Rough figures, taken from calculations and perturbed at random.

Turning to the Ga_Al-Si_Al associate in theta-Al2O3, the approximate HSE metastable E(+1/0) - E_VBM amounts to about 5.99 eV.
For the Al_Hf-Al_Hf associate in baddeleyite-type HfO2, approximate HSE gives the metastable E(-1/-2) - E_VBM as about 1.47 eV.
The table lists the approximate HSE metastable E(+4/+3) - E_VBM for the N_O-Nb_Zr associate in baddeleyite (ZrO2) as about 1.2 eV.
For C on N's site next to Si on N's site in β-Si3N4 (P63/m), the approximate HSE metastable E(+1/0) - E_VBM is 1.0 eV.
When the Al_Ga-O_i associate in InGaZnO4 (#10, an ordered alloy) is treated with approximate HSE, the metastable E(-1/-2) - E_VBM is 2.16 eV.
For the Hf_Si-V_Si associate in low quartz (SiO2) (remark: Hf_Si–v_Si can rearrange into a lower defect), approximate HSE gives the metastable E(-2/-3) - E_VBM as 5.69 eV.
Within approximate r²SCAN, the metastable E(-1/-2) - E_VBM for the O_As-Si_As associate in ZB GaAs (remark: the host may rearrange around O_As–Si_As(-2)) comes to 1.04 eV.
The metastable E(+3/+2) - E_VBM for the C_O-Si_Hf associate in ferroelectric orthorhombic HfO2, according to approximate r²SCAN, is about 1.78 eV.
We report the approximate HSE metastable E(-3/-4) - E_VBM for the V_La-H_i associate in hexagonal La2O3 (#164) as about 3.10 eV.
The approximate r²SCAN functional places the metastable E(0/-1) - E_VBM for the O_N-H_i associate in sinoite (Si2N2O) at 5.68 eV.
With the approximate HSE functional, the metastable E(+2/+1) - E_VBM for the N_O-N_O associate in rutile SnO2 works out to about 2.3 eV.
Approximate HSE | the C_O-Ge_Ga associate in monoclinic Ga2O3 | metastable E(+3/+2) - E_VBM | about 2.23 eV
With approximate HSE, the metastable E(+1/0) - E_VBM for the S_O-H_i associate in monoclinic HfO2 (#14) (remark: a level of S_O–H_i may be missing) is 5.66 eV.
Entry for the F_O-V_O associate in sinoite (Si2N2O): approximate r²SCAN metastable E(+2/+1) - E_VBM = about -0.42 eV.
The approximate HSE value of the metastable E(+2/+1) - E_VBM for the Cl_O-V_O associate in wurtzite ZnO (#186) is 1.3 eV.
Estimated metastable E(-2/-3) - E_VBM for Zn on Ga's site next to a vacancy of In in InGaZnO4 (P2/m, an ordered alloy) (remark: Zn_Ga–v_In can rearrange into a lower defect) (approximate r²SCAN): 1.01 eV.
